ML-HSE06 predicts that glassy GeSbSe (atomic ratio Ge:Sb:Se = 28:23:49) (remark: a learned potential made the glass) has an estimated electronic gap not counting tail states of 1.65 eV.
ML-r2SCAN gives CaNiIn4 (#187) a G of 30.5 GPa.
ML-r2SCAN+rVV10 gives rutile iridium oxide (100)/orthorhombic Sr3Sn2O7(100) (remark: this method failed a lab check) a separation work of 1.19 J m⁻².
ML-r2SCAN with HSE06 band edges predicts that RuSb deposited on 6H-SiC(000-1) (remark: this method failed a lab check) has an n-type SBH of 1.29 eV.
ML-r2SCAN gives the neutral samarium vacancy in Sm11Ni4Ga9 (#65) (Sm-rich) an E_f of 1.93 eV.
ML-r2SCAN+rVV10 with HSE06 band edges gives tungsten at the niobium position in Ag3NbSe2S2 (#35) (in the growth environment that most promotes this defect) (remark: further charges may be stable) a defect formation enthalpy with the Fermi energy at midgap of 1.85 eV.
ML-r2SCAN predicts that a (213) slab of Rb2ThO2F2 (#139) has an ionization potential of 3.44 eV.
ML-r2SCAN predicts that a (100) slab of perovskite-type TmRh3B has a γ_surf of 2.27 J m⁻².
ML-r2SCAN+rVV10 gives Cs2KBP2 (#12) a bulk elastic modulus of 17.2 GPa.
ML-r2SCAN+rVV10 with HSE06 band edges predicts that lithium at the beryllium position in Zn3BeTe4 (#121) (in the growth environment that most promotes this defect) (remark: further charges may be stable) has a defect formation enthalpy with the Fermi energy at midgap of -0.37 eV.
ML-r2SCAN with HSE06 band edges predicts that Nb3Pb deposited on zinc oxide (10-10) (remark: this method failed a lab check) has an n-type SBH of -0.10 eV.
ML-DD-RSH-CAM predicts that antimony at the selenium position in CaSe (#225) (remark: further charges may be stable) has a (1+/0) charge transition level above the VBM of 0.77 eV.
ML-r2SCAN+U+rVV10 predicts that Zn3Cr2Hg3P2O18 (#4) has a me* of 10.8 m_e.
ML-r2SCAN+rVV10 predicts that amorphous Al59Te30Si11 oxide (remark: a learned potential made the glass) has an elastic modulus of 89 GPa.
ML-r2SCAN gives Fe6RhAs (#123) a G of 56 GPa.
ML-r2SCAN gives Mg5Se4Te (Cmc21) (temperature: 300) an isotopically pure average lattice thermal conductivity at 300 K (r2SCAN, BTE) of 9.0 W m-1 K-1.
ML-r2SCAN+rVV10 predicts that Cs3Ta14W8Sn2Sb4 (#12) has an estimated Eg of 0.00 eV.
ML-HSE06 predicts that KLi2VS4 (I-42m) has a formation energy from the elements of -1.23 eV atom⁻¹.
ML-r2SCANh gives MgBe2S3 (Cmc21) (remark: without LO-TO splitting) a highest Γ-point phonon frequency of 583 cm⁻¹.
ML-HSE06 predicts that LiGeH2SI3 (#9) has an estimated Eg of 2.77 eV.
an ML model of a dielectric-dependent hybrid + SOC predicts that the interface of lead hafnate with barium stannate (substrate: LaScO3(001)) (remark: this method failed a lab check) has a band offset VBM(PbHfO3) − VBM(BaSnO3) of 1.35 eV.
an ML model of the study of adsorption in HSE06+D4 (starting from r2SCAN's structures) gives the (110) surface of CoPt (P213) a HSE06-D4 adsorption energy of CO of -1.79 eV.
ML-r2SCAN gives a (20-1) slab of Y3Pt4Ga7 (#12) a γ_surf of 1.30 J m⁻².
ML-r2SCAN with HSE06's shift predicts that amorphous In77Si11W6Ag6 oxide (remark: a learned potential made the glass; this method failed a lab check) has an estimated E_Tauc of 2.70 eV.